Surrogate-model predictions

When a defect pair of substitutional Se on the As site and an interstitial Fe atom in GaAs is calculated with ML-predicted HSE06 hybrid DFT, the binding energy (energy released on pairing) for Fermi level at the valence band maximum is -0.37 eV.
When a defect pair of substitutional C on the N site and an interstitial F atom in GaN is calculated with ML-predicted HSE06 hybrid DFT, the binding energy (energy released on pairing) for (C$_\text{N}$–F$_\text{i}$)[2-] formed from C$_\text{N}$[-] + F$_\text{i}$[-] is -0.46 eV.
When a defect pair of substitutional W on the Al site and an interstitial C atom in α-Al$_{2}$O$_{3}$ is calculated with ML-predicted HSE06 hybrid DFT, the binding energy (energy released on pairing) for (W$_\text{Al}$–C$_\text{i}$)[3+] formed from W$_\text{Al}$[2+] + C$_\text{i}$[+] is 0.05 eV.
We ran ML-predicted HSE06 hybrid DFT on a defect pair of substitutional B on the Si site and substitutional Cl on the N site in Si$_{2}$N$_{2}$O in No. 36 and found that its binding energy (energy released on pairing) for (B$_\text{Si}$–Cl$_\text{N}$)[3-] formed from B$_\text{Si}$[-] + Cl$_\text{N}$[2-] is -0.66 eV.